# Neural-network predictions for possibly hypothetical materials (not simulated directly)

- Nb3Sb/CdTe(110) contact: ML-r2SCAN meta-GGA interface energy 1.0 J/m²
- I41md TaAs(001) on Fd-3m MgRh2O4(100): ML-r2SCAN+rVV10 with HSE06 band edges (remark: this method failed a lab check) Schottky barrier to the conduction band 1.7 eV
- Pt2Sn3/Si(111) contact, with segregated Al: ML-r2SCAN with HSE06 band edges (remark: this method failed a lab check) Schottky barrier to the conduction band 0.7 eV
- silver magnesium gallium telluride (AgMgGaTe3) (Cm, No. 8): ML-r2SCAN+rVV10 isotropic average of the lattice thermal conductivity tensor at room temperature without isotopic disorder (phonon Boltzmann equation, r2SCAN meta-GGA) 2.1 W/(m K)
- Ca(111) in contact with rock salt-type NaF(110): ML-r2SCAN+rVV10 (remark: this method failed a lab check) work of interfacial separation per unit area 0.7 J/m²
- phosphorus trioxide (P2O3) (P21/c, No. 14): ML-r2SCAN+rVV10 ΔEf -1.7 eV per atom
- ammonium trifluoroberyllate (NH4BeF3) (P21/c, No. 14): ML-r2SCAN+rVV10 CBM effective mass 0.6 m_0
- Nb2CBi2 (C2/m, No. 12): ML-r2SCAN meta-GGA estimated band gap 0.0 eV
- a-Ta2O5-Y2O3 (molar ratio 75:25): ML-r2SCAN+rVV10 (remark: a learned potential made the glass) Young's modulus (Y) 96 GPa
- CuInSiS4 (I-4), Sn on In's site: ML-HSE06 hybrid DFT (remark: further charges may be stable) charge-state transition level (+1/0) referenced to the VBM 1.7 eV
- ordered BeSe0.75S0.25 (Pmn21, No. 31), beryllium on the selenium site: ML-r2SCAN with HSE06 band edges (remark: further charges may be stable) acceptor ionization energy (0/−1) 2.7 eV
- Sr2Ge4TeO12(12-32) (R3, No. 146): ML-r2SCAN meta-GGA IP 5.8 eV
- intermetallic V2Rh2Au (P4/mbm, No. 127), neutral rhodium vacancy, Rh-rich: ML-r2SCAN meta-GGA defect formation energy 2.2 eV
- I4/mmm Ba2PbO4(001) contacted by P63/mmc NbSe2(0001): ML-r2SCAN+rVV10 with HSE06 band edges (remark: this method failed a lab check) Schottky barrier to the conduction band 1.6 eV
- C16H16N6 (P21/c, No. 14): ML-r2SCAN+rVV10 ΔEf 0.0 eV per atom
- Cmce BaSiN2(010)/Fm-3m Rb2Te(110), lattice match 2: ML-r2SCAN+rVV10 with HSE06 band edges valence band discontinuity ΔEv (positive if higher in BaSiN2) 0.9 eV
- a-Te32Sb28Si18Ge17Se5: an ML model of a learned potential mass per unit volume 5.1 g/cm³
- Os(0001) in contact with β-YF3-type YF3(111): ML-r2SCAN+rVV10 (remark: this method failed a lab check) work of interfacial separation per unit area 0.7 J/m²
- In0.5Ga0.5As/CdSe on GaAs(001): ML-HSE06 with spin–orbit coupling (remark: this method failed a lab check) valence band discontinuity ΔEv (positive if higher in In0.5Ga0.5As) 0.7 eV
- yttrium molybdate (Y2Mo3O12) (Pba2, No. 32), copper interstitial: ML-DD-RSH-CAM (remark: further charges may be stable) acceptor ionization energy (0/−1) 6.5 eV
- calcium carbonate (CaCO3) (Pnma, No. 62): ML-r2SCAN meta-GGA static dielectric constant κ 9
- chromium germanide (Cr3Ge) (Pmmn, No. 59): ML-r2SCAN meta-GGA Drude plasma frequency 2.5 eV
- Ag5Tc6 (Cmmm): ML-r2SCAN meta-GGA estimated band gap 0.0 eV
- β-In0.25Al0.75GaO3/β-Ga1.5Al0.5O3 heterojunction (substrate: β-Al0.75Ga1.25O3(−201)): an ML model of a dielectric-dependent hybrid with spin–orbit coupling (remark: this method failed a lab check) valence band discontinuity ΔEv (positive if higher in β-Al0.75In0.25GaO3) 0.1 eV
- intermetallic HfTiRh4Zn2 (P4/mmm, No. 123): ML-r2SCAN meta-GGA estimated band gap 0.0 eV
- Cs3LaHg2Sb5As (Pbcm, No. 57): ML-r2SCAN meta-GGA estimated band gap 0.8 eV
- Mg2GaSbTe2 (P3m1, No. 156): ML-r2SCAN+rVV10 effective hole mass 0.5 m_0
- P63/mmc AgAlO2(10-10) contacted by R32 Ni3S2(01-12): ML-r2SCAN+rVV10 with HSE06 band edges (remark: this method failed a lab check) Schottky barrier to the conduction band 0.9 eV
- strontium orthoborate (Sr3(BO3)2) (R-3c, No. 167), native boron interstitial: ML-r2SCAN with HSE06 band edges (remark: further charges may be stable) acceptor ionization energy (0/−1) 4.9 eV
- zinc sulfide (Zn32S31) (P-43m, No. 215), (310) surface, from the bulk band edges: ML-HSE06 hybrid DFT IP 6.4 eV
- Cu(001) in contact with fluorite-type CaF2(110): ML-r2SCAN+rVV10 with HSE06 band edges Schottky barrier to the conduction band 4.2 eV
- MgBe6Zn2Se6S3 (R-3, No. 148): ML-r2SCAN+rVV10 shear modulus 43 GPa